{"compound": "ZrAgZn17", "space_group": "R3m", "system": "vacancy-mediated Ag self-diffusion, path: the easiest", "method": "ML-r²SCAN on a learned potential's paths", "migration barrier [eV]": 1.68}
{"compound": "MgF2", "space_group": "P4_2/mnm", "system": "neutral F vacancy, F-rich", "method": "ML-DFT (r2SCAN)", "defect formation energy [eV]": 7.47}
{"compound": "largely disordered AlAu on amorphous ZrO2 with 7 O/nm² between them", "method": "ML-DFT (r2SCAN)", "remark": "a learned potential made the glass; this method failed a lab check", "effective work function [eV]": 3.91}
{"compound": "Pt5P2(100) surface", "space_group": "C2/c", "method": "ML-DFT (PBEsol)", "work function [eV]": 5.24}
{"compound": "K2SbCl5", "space_group": "C2", "method": "ML-r²SCAN+rVV10", "mean electron mass [m_e]": 1.16}
{"compound": "amorphous Ga58In42 oxide", "method": "ML-r²SCAN+rVV10", "remark": "a learned potential made the glass", "Young's modulus [GPa]": 114}
{"compound": "Sr9Li6Ta7Sn15Ir", "space_group": "Pmmm", "method": "ML-DFT (r2SCAN)", "estimated band gap [eV]": 0.00}
{"compound": "CrHf31N16", "space_group": "Pm", "method": "ML-DFT (r2SCAN)", "shear modulus [GPa]": 116}